Rough figures, taken from calculations and perturbed at random

Task: estimate the approximate r2SCAN result for the +3 state of interstitial La atoms in GaN (P63mc) (wurtzite) (remark: In r2SCAN a form with the displaced host atom further from the guest, or the host further rearranged, lies up to 0.8 eV below the lowest compact form).
Answer: hopping barrier for long-range diffusion (within the (0 0 1) plane) 0.96 eV

Task: estimate the approximate HSE06 result for Ru atom at an interstitial site, q = +2 in zinc-blende GaP (remark: At the highest saddle the closed shell isn't the lowest electronic state; If the spin changes on the way, to 2 unpaired electrons, the barrier in r2SCAN in the smaller cell could be as low as 1.57 eV).
Answer: diffusion barrier (in all three dimensions) 1.57 eV

Q: What does approximate r2SCAN give for Re_Rh with a neighbouring V_Rh in fcc Rh?
A: The kinetic barrier to long-range diffusion (in all three dimensions) is 2.42 eV.

Task: estimate the approximate r2SCAN result for Ge(i), q = +2 in fluorite CaF2 (remark: r2SCAN's barrier changed by -0.34 eV from the smaller supercell to the larger, so it may not be converged in the cell's size).
Answer: energy barrier for diffusion (excluding formation) (in all three dimensions) 2.37 eV

Q: What does approximate HSE06 give for Sb_Si–V_Si pair with charge 0 in 3C-SiC (unpaired electrons: 1)?
A: The migration energy (in all three dimensions) is 4.81 eV.

Task: estimate the approximate r2SCAN result for the +2 state of W on interstitial sites in LaAlO3 (rhombohedral, unpaired electrons: 2) (remark: If the spin changes on the way, to 0 unpaired electrons, the barrier in r2SCAN could be as low as 1.05 eV, or lower if opposite spins part; If the spin changes on the way, to 0 unpaired electrons, the barrier in HSE06 could be as low as 1.02 eV, or lower if opposite spins part).
Answer: hopping barrier for long-range diffusion (along [1 2 -1]) 1.54 eV

Q: What does approximate r2SCAN give for As_i with charge -1 in La2O3 (P-3m1) (hexagonal) (remark: The lowest form's or the saddle's largest moves, in the smaller cell and then in HSE06, add up to over 0.8 Å, so HSE06's value is less sure)?
A: The migration barrier (within the (0 0 1) plane) is 0.7 eV.

Task: estimate the approximate r2SCAN result for vacancy-assisted N on O sites (with V_O) [+1] in MgO (rock-salt).
Answer: energy barrier for diffusion (excluding formation) (in all three dimensions) 2.49 eV

Task: estimate the approximate DFT-r2SCAN result for vanadium migration by the interstitial mechanism in Si2N2O (Cmc21) (orthorhombic, charge +2, unpaired electrons: 3).
Answer: migration barrier along [0 0 1] 0.94 eV

Q: What does approximate HSE06 give for interstitial In, q = +1 in AlN (P63mc) (wurtzite) (remark: r2SCAN's barrier changed by +0.47 eV from the smaller supercell to the larger, so it may not be converged in the cell's size)?
A: The kinetic barrier to long-range diffusion (within the (0 0 1) plane) is 1.47 eV.

Q: What does approximate HSE06 give for P migration by the interstitial mechanism in HfO2 (P21/c) (monoclinic, charge -1)?
A: The energy barrier for diffusion (excluding formation) (within the (1 0 0) plane) is 1.56 eV.

Q: What does approximate r2SCAN give for interstitial Be atoms with charge +2 in HfSiO4 (zircon-type)?
A: The hopping barrier for long-range diffusion (along [0 0 1]) is 0.44 eV.

Q: What does approximate HSE06 give for diffusing Ag interstitials in the +1 charge state in YF3 (orthorhombic)?
A: The migration barrier (along [0 1 0]) is 0.52 eV.

Q: What does approximate r²SCAN give for vacancy-mediated vanadium diffusion on the Ni sublattice in orthorhombic nickel monosilicide (Pnma) (remark: The search reached its limit of time before it had tried every likely hop, so a lower path is likelier than usual)?
A: The migration energy (Em) parallel to [0 1 0] is 2.24 eV.

Q: What does approximate r2SCAN give for the +1 state of the Na interstitial in Ge (diamond-cubic)?
A: The rate-limiting migration barrier (in all three dimensions) is 0.57 eV.

Q: What does approximate r2SCAN give for Br migration by the interstitial mechanism in WSe2 (P63/mmc) (bulk 2H, charge +1)?
A: The migration barrier (within the (0 0 1) plane) is 0.28 eV.